Estimated by a model fitted to DFT

When hexagonal CuAlO2(11-20) grown on trigonal GeO2(10-10) is calculated with estimated r2SCAN+rVV10, the work of separation (WoS) is 2.2 J/m2.

We ran estimated r2SCAN+rVV10 on 3C-Ag(111) grown on cubic MgS(100) (remark: this method failed a lab check: work of separation) and found that its work of separation (WoS) is 0.7 J/m2.

We ran estimated r2SCAN+rVV10 on anti-ThCr2Si2-type Gd2BiO2(001) grown on monoclinic Pt3Si(11-1) and found that its work of separation (WoS) is 3.1 J/m2.

We ran estimated r2SCAN+rVV10 on α-Co2Si(100) grown on high-temperature BaGeO3(001) (remark: this method failed a lab check: work of separation) and found that its work of separation (WoS) is 1.3 J/m2.

When Fm-3m Al(110) on Pmmn CuTe(001) is calculated with estimated r2SCAN+rVV10, the work of separation (WoS) is 0.5 J/m2.

When tetragonal NbAs(101) grown on β-Li3Sb(100) is calculated with estimated r2SCAN+rVV10 (remark: this method failed a lab check: work of separation), the work of separation (WoS) is 1.3 J/m2.

We ran estimated r2SCAN+rVV10 on P4/mmm CoPt(100) on Fm-3m RbI(100) (remark: this method failed a lab check: work of separation) and found that its work of separation (WoS) is 0.7 J/m2.

We ran estimated r2SCAN+rVV10 on P42/mnm CoGa3(100) on P21/c Co2Al9(001) and found that its work of separation (WoS) is 3.2 J/m2.

We ran estimated r2SCAN+rVV10 on rhombohedral InSe(0001) grown on tetragonal KN3(100) and found that its work of separation (WoS) is 0.2 J/m2.

When B2 TbZn(100) grown on face-centered cubic Pt(111) is calculated with estimated r2SCAN+rVV10, the work of separation (WoS) is 5 J/m2.

When anosovite-type Ta3N5(001) grown on monoclinic Sr2B2O5(101) is calculated with estimated r2SCAN+rVV10, the work of separation (WoS) is 1.7 J/m2.

When monoclinic PbTi3O7(100) grown on cubic perovskite RbCaF3(110) is calculated with estimated r2SCAN+rVV10, the work of separation (WoS) is 0.5 J/m2.

When P4/mmm FePt(001) on Pm-3n V3Sb(100) is calculated with estimated r2SCAN+rVV10, the work of separation (WoS) is 4.6 J/m2.

When Cmc21 Ag2GeS3(100) on Pca21 HfO2(110) is calculated with estimated r2SCAN+rVV10, the work of separation (WoS) is 0.7 J/m2.

We ran estimated r2SCAN+rVV10 on tetragonal TiH2(112) grown on orthorhombic MoGe2(001) and found that its work of separation (WoS) is 2.5 J/m2.

When rhombohedral ZnTiO3(0001) grown on zinc-blende BN(111)A is calculated with estimated r2SCAN+rVV10, the work of separation (WoS) is 2.8 J/m2.